# ML estimates for possibly hypothetical materials

When an YScO3/SrZrxSn1−xO3 (x = 0.5) heterostructure on a (001) La0.5Y0.5ScO3 substrate is calculated with an ML model of a dielectric-dependent hybrid + SOC (remark: this method failed a lab check), the band offset CBM(SrZr0.5Sn0.5O3) − CBM(YScO3) is -0.41 eV.
When a (311)-oriented surface of SrPt5P3 (space group Fmmm, #69) is calculated with ML-DFT (r2SCAN), the surface energy is 0.87 J m-2.
When amorphous silicon-antimony-tellurium-selenium (32 at.% Si, 12 at.% Sb, 12 at.% Te and 44 at.% Se) is calculated with an ML model of a learned potential, the volumetric mass density is 3.74 g cm⁻³.
When an In0.9375Al0.0625As0.875P0.125/Zn0.5Cd0.5S0.125Se0.4375Te0.4375 heterostructure on a (001) InP substrate is calculated with ML-HSE06 + SOC (remark: this method failed a lab check), the band offset VBM(In0.9375Al0.0625As0.875P0.125) − VBM(Zn0.5Cd0.5S0.125Se0.4375Te0.4375) is 0.33 eV.
When BaPbO3 (001) (Imma) on a HfO2 (110) (Fm-3m) substrate is calculated with ML-r2SCAN+rVV10 with HSE06 band edges, the band offset VBM(BaPbO3) − VBM(HfO2) is -0.02 eV.
When LaCuCdSe3 (space group P21/m) is calculated with ML-r2SCAN+rVV10, the shear modulus G is 25.1 GPa.
We ran ML-r2SCANh on CuTa3O8 (space group P2_1/c, #14) (remark: without LO-TO splitting) and found that its maximum zone-center phonon frequency (no LO-TO splitting) is 913 cm⁻¹.
We ran ML-DFT (r2SCAN) on amorphous Sn16.3Zn14.7Ga8.7O60.3 (remark: a learned potential made the glass) and found that its DC dielectric constant is 14.0.
We ran ML-r2SCAN+rVV10 on RbKAuBi (space group Pnma, #62) and found that its mh is 1.89 m_0.
We ran ML-DFT (r2SCAN) on BeZn2CrN4 (space group P-1, #2) and found that its ΔEf is -0.42 eV per atom.
When a (10-14)-oriented surface of LaNi2H6 (space group P6/mmm, #191) is calculated with ML-BEEF-vdW, on RPBE's structures, the adsorption energy ΔE_H calculated with the BEEF-vdW functional is 0.06 eV.
When a (111)-oriented surface of Mg13Zn3Ge3B8 (space group F-43m, #216) is calculated with ML-DFT (r2SCAN), the surface energy is 0.96 J m-2.